Neural-network predictions for possibly hypothetical materials (not simulated directly).

Calculations on monolayer ZrSe2 on PtTe2 with ML-r²SCAN+rVV10 with HSE06 band edges (remark: this method failed a lab check) yield an electron barrier height of 0.23 eV.
With ML-r²SCAN+rVV10 with HSE06 band edges, we obtain for monolayer α-In2Se3 (octahedral In down) on Td-MoTe2 (remark: this method failed a lab check) an electron barrier height of -0.18 eV.
With ML-r²SCAN+rVV10 with HSE06 band edges, we obtain for monolayer InSe/Re (0001) (remark: this method failed a lab check) an electron barrier height of 0.68 eV.
With ML-r²SCAN+rVV10 with HSE06 band edges, we obtain for monolayer PtS2 on TaS2 (remark: this method failed a lab check) an electron barrier height of 1.71 eV.
With ML-r²SCAN+rVV10 with HSE06 band edges, we obtain for monolayer GeS/ZrC (100) (remark: this method failed a lab check) an electron barrier height of 1.21 eV.
With ML-r²SCAN+rVV10 with HSE06 band edges, we obtain for monolayer MoSe2 on Nb(100) (remark: this method failed a lab check) an electron barrier height of 0.76 eV.
Calculations on monolayer WSSe (S side down)/Pd (110) with ML-r²SCAN+rVV10 with HSE06 band edges (remark: this method failed a lab check) yield an electron barrier height of 0.89 eV.
With ML-r²SCAN+rVV10 with HSE06 band edges, we obtain for monolayer PtS2 on CoSi2(110) (remark: this method failed a lab check) an electron barrier height of 1.10 eV.